The following values are all machine-learning estimates of the named functional's results, rather than calculations or measurements. Some random noise has been added.

Going by ML-HSE06, the binding energy (energy released when two neutral defects form a neutral pair) for a single Fe atom replacing Ge and the Nb-on-Si substitution side by side in SiGe should be about 2.70 eV.
For interstitial Ag trapped by a single Se3V defect in Si (remark: all defects neutral), the incremental interstitial binding energy at the ML-HSE06 level of theory is about 2.5 eV.
Next is Si containing F at a site normally held by Si and an extra S atom between lattice sites as nearest neighbours, where ML-HSE06 puts the pair stabilization energy (energy saved by combining two neutral defects into a neutral complex) at 3.9 eV.
For reference, the ML-HSE06 binding energy (drop in energy from two distant neutral defects to one neutral pair) for the N_Si substitutional defect and the In-on-Ge substitution on neighbouring sites in SiGe (F-43m) is about 2.1 eV.
Estimated defect-pair binding energy (all species neutral, positive for attraction) for a pair of adjacent defects in SiGe comprising a single F interstitial and the V_Ge defect (ML-HSE06): about 2.1 eV.
With ML-HSE06, the pairwise binding energy for the first-neighbour pair formed by Ca on the Ge sublattice and the Al interstitial in Ge (remark: all defects neutral) is 2.25 eV.
[ML-HSE06] The defect-defect binding energy for an interstitial Pd atom immediately neighbouring Be substituting for Ge in germanium (remark: all defects neutral) is 1.3 eV.
Evaluating the association energy (energy released on pairing, with all species neutral) for one Cr atom in place of a host Si atom next to Br substituting for Ge in SiGe, ordered as zinc blende (the real alloy is random) with ML-HSE06 gives 2.2 eV.
We report the ML-HSE06 complex binding energy (sum of the two neutral formation energies minus that of the neutral pair) for the nearest-neighbour configuration of substitutional Al and a substitutional Sr atom in Ge as about 0.9 eV.
For substitutional Sr on the Ge site with substitutional Na as its nearest neighbour in Ge (Fd-3m), the ML-HSE06 neutral-pair binding energy (positive when the pair is more stable than its separate neutral parts) is 2.87 eV.
